Task: estimate the ML-r²SCAN+rVV10 result for amorphous Si79Zn11Zr10 oxide (remark: a learned potential made the glass).
Answer: Young's modulus 65 GPa

Task: estimate the ML-r²SCAN+rVV10 result for amorphous Al58Hf24N18 oxide (remark: a learned potential made the glass).
Answer: Young's modulus 149 GPa

Task: estimate the ML-r²SCAN+rVV10 result for amorphous Ge25S55Te20 (remark: a learned potential made the glass).
Answer: Young's modulus 15.3 GPa

Task: estimate the ML-r²SCAN+rVV10 result for amorphous Si0.75Al0.25O1.607N0.179 (remark: a learned potential made the glass).
Answer: Young's modulus 92 GPa

Q: What does ML-r²SCAN+rVV10 give for amorphous (In2O3)0.736(Ga2O3)0.082(SiO2)0.091(ZnO)0.091 (remark: a learned potential made the glass)?
A: The Young's modulus is 106 GPa.

Task: estimate the ML-r²SCAN+rVV10 result for amorphous (PbO)0.51(TeO2)0.49 (remark: a learned potential made the glass).
Answer: Young's modulus 29.5 GPa

Q: What does ML-r2SCAN meta-GGA give for amorphous Ga71Si15B14 (remark: a learned potential made the glass; the modulus is about 15% above a fully relaxed glass's)?
A: The Young's modulus is 85 GPa.

Task: estimate the ML-r²SCAN+rVV10 result for amorphous B2O3 (remark: a learned potential made the glass).
Answer: Young's modulus 34.6 GPa